La3Mn3Tl6Pd2N (P4/mbm)
functional: ML-r2SCAN+rVV10
permittivity at 633 nm (ε1): -3.1

ZnSnO2 (C2/m, no. 12)
functional: ML-r²SCAN
elastic constant (C13): 27 GPa

ThOs4As12 (Cmc2_1, no. 36)
functional: ML-r2SCAN+SOC
conduction spin splitting: 22.4 meV

Cu8PdPt2 (P-42m, no. 111)
functional: ML-r²SCAN
absorption of a small sphere in water (700 to 1350 nm): 4.22 μm²/μm³